formula & symmetry & functional & result \\
\hline
Si3GeP24Pd4 & R3m & ML-DFT (r2SCAN) & resistivity times mean free path along best axis 76 ×10⁻¹⁶ Ω m² \\
Pd2HfRu & P21/m & ML-DFT (r2SCAN) & states at Fermi level 0.6 per eV per atom \\